Q: What does an ML model of the study of a defect (r2SCAN, against HSE06's band edges, with one trapped carrier's self-interaction removed) give for a P substitutional on S in Ag₅Al₅S₂₀Si₂Sn₃ [P2₁, monoclinic] (remark: further charges may be stable)?
A: The defect formation energy E_f (E_F at midgap, most favorable chemical potentials) is 1.5 eV.